The numbers that follow are not calculations or measurements: all are machine-learned estimates of what the specified method would give. Some random noise has been added.

Estimated HSE06 defect-pair binding energy for the Cu interstitial and Te on a host lattice site in adjacent positions in the Ge lattice (remark: all defects neutral): 0.35 eV.
According to estimated HSE06, the neutral complex binding energy for an extra Pd atom between lattice sites and the Ga-on-Ge substitution side by side in Ge (Fd-3m) equals 1.1 eV.
Q: What is the estimated HSE06 binding energy (energy released when two neutral defects form a neutral pair) for Ag at an interstitial site and substitutional Zr side by side in silicon? A: 2.5 eV.
Our estimated HSE06 estimate of the binding energy for one Ti atom in an interstitial position as a nearest neighbour of the vanadium-on-Si substitution in Si (remark: all defects neutral) is 1.9 eV.
With exchange and correlation described by estimated HSE06, the pairing energy (isolated neutral defects minus neutral pair, positive if bound) for the Cl_i defect paired with a single Nb atom replacing Ge at nearest-neighbour distance in germanium is 2.4 eV.
Our estimated HSE06 estimate of the neutral-pair binding energy (positive when the pair is more stable than its separate neutral parts) for the Mn_i defect immediately neighbouring the Cu_Ge substitutional defect in germanium is about 1.7 eV.
This section concerns a complex of F at an interstitial site and Br on the Si sublattice at nearest-neighbour separation in SiGe, ordered as zinc blende (the real alloy is random), whose neutral-pair binding energy in estimated HSE06 is 2.1 eV.
For an interstitial Ru atom added to a vacancy decorated with three Mg on adjacent substitutional sites in Ge (remark: all defects neutral), estimated HSE06 gives the interstitial trapping energy as about 2.5 eV.
[estimated HSE06] The total binding energy (energy released on assembling the neutral cluster from isolated neutral defects) for a monovacancy with one Si and three As substituted in its first shell in Ge (Fd-3m) is about 4.69 eV.
Entry for a single Te atom replacing Ge directly beside Li occupying one Ge site in germanium: estimated HSE06 neutral-state binding energy = 2.5 eV.
The estimated HSE06 prediction for the defect binding energy (pair and separate parts all uncharged, positive means bound) of a pair of adjacent defects in germanium comprising Re on the Ge sublattice and an extra Zr atom between lattice sites is 2.7 eV.
Based on estimated HSE06, the neutral-interstitial binding energy for the dopant-decorated vacancy Al4V in silicon after capturing one Al atom in an interstitial position is estimated at 1.92 eV.
According to estimated HSE06, the attachment energy (one extra neutral interstitial joining a neutral cluster, positive if bound) for a complex of one vacancy and two B on adjoining lattice sites in Si with the Pt_i defect attached equals about 4.8 eV.
As for a single N2MgV defect in germanium (remark: all defects neutral), the total cluster binding energy with estimated HSE06 comes out at about 4.7 eV.
Result for a single B atom replacing Si adjacent to a single Co atom replacing Si in SiGe, ordered as zinc blende (the real alloy is random), estimated HSE06 level, pair stabilization energy (energy saved by combining two neutral defects into a neutral complex): 0.1 eV.
The estimated HSE06 binding energy for the nearest-neighbour configuration of Ca on a host lattice site and the Na-on-Ge substitution in germanium (remark: all defects neutral) is about 2.8 eV.
For Nb occupying one Si site directly beside the Hf_i defect in silicon, the estimated HSE06 binding energy (energy released when two neutral defects form a neutral pair) is 1.7 eV.
The pair binding energy obtained with estimated HSE06 for the first-neighbour pair formed by substitutional Mn and the Co_Ge substitutional defect in Ge (remark: all defects neutral) is 1.3 eV.
